A machine-learned model estimated all of the following values to approximate the stated functional; they are not calculations or measurements. Some random noise has been added.

In the case of SiGe, ordered as zinc blende (the real alloy is random) with one Re atom in place of a host Si atom sitting right next to the Ag_i defect, the defect-pair binding energy (all species neutral, positive for attraction) from ML-predicted HSE06 is about 1.4 eV.
The complex binding energy (sum of the two neutral formation energies minus that of the neutral pair) obtained with ML-predicted HSE06 for a pair of adjacent defects in Ge (Fd-3m) comprising the B_i defect and Pd at an interstitial site is 1.6 eV.
Method: ML-predicted HSE06; property: pairwise binding energy; structure: silicon containing a substitutional Ti atom and P on the Si sublattice as nearest neighbours (remark: all defects neutral); value: 1.3 eV.
Method: ML-predicted HSE06; property: capture energy (drop in energy on adding one neutral interstitial to the neutral cluster); structure: an interstitial Ag atom trapped by the vacancy-dopant cluster N3V in germanium; value: 3.2 eV.
For one Zr atom in an interstitial position bound to a vacancy with four Te on neighbouring lattice sites in Si, we find the ML-predicted HSE06 interstitial binding energy (relative to the existing neutral cluster and a distant neutral interstitial, positive if bound) to be about 0.1 eV.
The ML-predicted HSE06 result for the pairing energy (isolated neutral defects minus neutral pair, positive if bound) of H on the Si sublattice and a single Al atom replacing Ge in adjacent positions in the SiGe (F-43m) lattice is about 1.30 eV.
